Formula & Symmetry & Functional & Result \\
\hline
Ra3HoRhO6 & R-3c & ML-hybrid DFT (HSE06) & ion-clamped dielectric constant 4.38 \\
LaSrInTe4 & I222 & ML-DFT (r2SCAN) & ε∞ (r2SCAN) 8.5 \\
AmH₄C₄O₆ & #20 & ML-DFT (r2SCAN) & ion-clamped dielectric constant 3.19 \\
Bi₂Fr₃Br₉ & #164 & ML-r2SCAN and r2SCAN+rVV10 & ion-clamped dielectric constant 3.93 \\
YAgP₂Te₆ & #163 & ML-hybrid DFT (HSE06) & ion-clamped dielectric constant 9.7 \\
LiMgZnAlTe4 & P1 & ML-r2SCAN and r2SCAN+rVV10 & ion-clamped dielectric constant 6.00 \\
Nb₂TiZnO₈ & #3 & ML-hybrid DFT (HSE06) & ion-clamped dielectric constant 5.10 \\
MoO₂Cl₂ & #42 & ML-r2SCAN and r2SCAN+rVV10 & ion-clamped dielectric constant 3.73 \\
Ca5Mg5Mn2Se12 & Cm & ML-r2SCAN and r2SCAN+rVV10 & ion-clamped dielectric constant 5.60 \\
U₆Br₈Cl₄O₉ & #12 & ML-HSE06, on the structure from r2SCAN+U & HSE06 electronic dielectric constant 3.94 \\
WNiSe₆S₂ & #72 & ML-DFT (r2SCAN) & ε∞ (r2SCAN) 8.2 \\
HfOHBr & #62 & ML-DFT (r2SCAN) & ion-clamped dielectric constant 4.66 \\